Neural-network predictions (not first-principles results):

amorphous Nb19Sb22Te59; ML-DFT (r2SCAN) (remark: a learned potential made the glass); static dielectric constant: 30
amorphous Ti74Ta26 oxide; ML-DFT (r2SCAN) (remark: a learned potential made the glass); static dielectric constant: 27
amorphous Si77Ga23 oxide; ML-DFT (r2SCAN) (remark: a learned potential made the glass); static dielectric constant: 4.7
glassy 40Y2O3-40ZrO2-20P2O5 (mol%); ML-DFT (r2SCAN) (remark: a learned potential made the glass); static dielectric constant: 15
glassy 72.4Ta2O5-27.6ZnO (mol%); ML-DFT (r2SCAN) (remark: a learned potential made the glass); static dielectric constant: 19
glassy Zr52As21Se27; ML-DFT (r2SCAN) (remark: a learned potential made the glass); static dielectric constant: 19
glassy Ge54Sb22Se8Te16; ML-DFT (r2SCAN) (remark: a learned potential made the glass); static dielectric constant: 30
amorphous Ge31Si17Se52; ML-DFT (r2SCAN) (remark: a learned potential made the glass); static dielectric constant: 13
glassy 85.3TiO2-5.3Nb2O5-9.5PbO (mol%); ML-DFT (r2SCAN) (remark: a learned potential made the glass); static dielectric constant: 32
glassy As11Se58S31; ML-DFT (r2SCAN) (remark: a learned potential made the glass); static dielectric constant: 7.3
glassy Si0.95Ba0.05O0.324N1.084; ML-DFT (r2SCAN) (remark: a learned potential made the glass); static dielectric constant: 8
amorphous Sb15As6Ag54Te25; ML-DFT (r2SCAN) (remark: a learned potential made the glass); static dielectric constant: 27
glassy Hf0.55Al0.25Si0.2O1.387N0.325; ML-DFT (r2SCAN) (remark: a learned potential made the glass); static dielectric constant: 14
glassy 50Y2O3-32Ta2O5-18La2O3 (mol%); ML-DFT (r2SCAN) (remark: a learned potential made the glass); static dielectric constant: 21
glassy Ge29S43Te28; ML-DFT (r2SCAN) (remark: a learned potential made the glass); static dielectric constant: 11
amorphous Ti69Zr31 oxide; ML-DFT (r2SCAN) (remark: a learned potential made the glass); static dielectric constant: 29
glassy 55In2O3-45MgO (mol%); ML-DFT (r2SCAN) (remark: a learned potential made the glass); static dielectric constant: 15
glassy 62.6Ta2O5-37.4ZrO2 (mol%); ML-DFT (r2SCAN) (remark: a learned potential made the glass); static dielectric constant: 20
amorphous Zn52Ge25Si23 oxide; ML-DFT (r2SCAN) (remark: a learned potential made the glass); static dielectric constant: 9
glassy Sn18Ge9Te67Se6; ML-DFT (r2SCAN) (remark: a learned potential made the glass); static dielectric constant: 37
amorphous Ni58Hf35Si7 oxynitride with 38% N; ML-DFT (r2SCAN) (remark: a learned potential made the glass); static dielectric constant: 18
glassy 54ZrO2-31HfO2-14.9Ta2O5 (mol%); ML-DFT (r2SCAN) (remark: a learned potential made the glass); static dielectric constant: 21
amorphous Sn39W30Zn22Al9 oxide; ML-DFT (r2SCAN) (remark: a learned potential made the glass); static dielectric constant: 13
amorphous Si57Mg43 oxynitride with 59% N; ML-DFT (r2SCAN) (remark: a learned potential made the glass); static dielectric constant: 9